As8 Cs1 K3 Ta4 (space group C2); ML-r²SCAN; speed of sound (transverse waves): 1.5 km s⁻¹
As1 Cl1 Te1 (space group Aea2); ML-r²SCAN+rVV10; splitting between the lowest and second-lowest conduction bands: 0.5 eV
Bi2 Na1 (space group P6/mmm); ML-r²SCAN+rVV10; absorptive part of the interband relative permittivity at 1 eV: 17
Ra2MnHfS5 (space group Cmc21); ML-r²SCAN+rVV10; largest magnetic moment from the spin density integrated over an atomic sphere: 4.0 μB
Bi2 Cs1 K1 Li1 Tl1 (space group P1); ML-r²SCAN+rVV10; E_coh per atom: 2.3 eV per atom
S4 Sr1 Ta1 Tl1 (space group P2₁/m); ML-r²SCAN+rVV10; mean atomic volume: 28 Å³/atom
lutetium pyrosilicate (110) on a silicon (110) substrate; ML-r²SCAN+rVV10; minimum interfacial distance: 1.8 Å
Zn2MnGeSe4 (space group Pmn21); ML-HSE06; predicted band gap with SOC: 2.0 eV